Machine-learning estimates, not calculations

{"compound": "baddeleyite-type HfO₂", "system": "N–vacancy complex (N_O–V_O)", "method": "surrogate hybrid DFT (HSE06)", "remark": "shallow levels aren't counted", "(6+/4+) CTL above the VBM [eV]": 0.9}